Estimated by a model fitted to DFT

| compound | space group | case | theory | remark | result |
|---|---|---|---|---|---|
| cubic BN | - | Li on B's site next to P on B's site | ML-predicted HSE06 | shallow levels aren't counted | (+1/0) level measured from the valence band maximum 0.61 eV |
| monoclinic HfO2 | - | C_O-Cr_i pair | ML-predicted HSE06 | shallow levels aren't counted | +2/+1 level relative to the VBM 2.48 eV |
| wurtzite ZnO | - | As_O-F_i complex | surrogate HSE06 | shallow levels aren't counted | ε(+2/+1) referenced to the valence band edge 0.91 eV |
| zinc-blende ZnSe | - | single Cd atom replacing Zn in the first coordination shell of a single C atom replacing Zn | surrogate HSE06 | shallow levels aren't counted | location of ε(0/-2) above the valence band edge 2.21 eV |
| β-Si3N4 | - | nearest-neighbour configuration of Zr on the Si sublattice and one C atom in place of a host Si atom | ML-predicted HSE06 | shallow levels aren't counted | 0/-1 charge-state transition energy above the VBM 3.55 eV |
| alpha-GaN | - | Ga_i interstitial beside a F atom at an interstitial site | ML-predicted HSE06 | shallow levels aren't counted | transition level above valence band (+2/0) 2.57 eV |
| bixbyite In2O3 | - | complex of Be in place of one In atom and Mg on the In site | surrogate HSE06 | shallow levels aren't counted | energy of the +2/+1 transition above the valence band top 0.27 eV |
| wurtzite AlN | - | 1NN complex of La substituting for Al with one Ca atom in place of a host Al atom | ML-estimated HSE06 | shallow levels aren't counted | ε(+1/0) referenced to the valence band edge 0.61 eV |
| β-Ga2O3 | - | Nb on Ga's site next to Zn on Ga's site | ML-HSE06 | shallow levels aren't counted | transition level above valence band (+1/0) 3.27 eV |
| zinc-blende GaP | - | O interstitial beside F in place of one P atom | ML-HSE06 | shallow levels aren't counted | location of ε(+1/0) above the valence band edge 0.97 eV |
| 2H-WSe2 | - | Fe on W's site next to Sr on W's site | ML-predicted HSE06 | shallow levels aren't counted | ε(-2/-3) referenced to the valence band edge 1.17 eV |
| zinc-blende InP | - | Hf_In substitutional defect as a nearest neighbour of one S atom in place of a host P atom | ML-predicted HSE06 | shallow levels aren't counted | transition level above valence band (+1/0) 1.3 eV |
| 4H-SiC | - | K at a Si site beside a Ge atom occupying a C site | estimated HSE06 | shallow levels aren't counted | location of ε(-1/-2) above the valence band edge 2.08 eV |
| 2H-MoS2 | - | complex of carbon in place of one sulfur atom and potassium substituting for molybdenum | estimated HSE06 | shallow levels aren't counted | transition level above valence band (-1/-2) 1.08 eV |
| C | Fd-3m | Cl on C's site next to Sb on C's site | ML-HSE06 | shallow levels aren't counted | energy of the +1/0 transition above the valence band top 2.64 eV |
| theta-Al2O3 | C2/m | Hf substituting for Al as a nearest neighbour of Cu at a site normally held by Al | estimated HSE06 | shallow levels aren't counted | -2/-3 charge-state transition energy above the VBM 6.53 eV |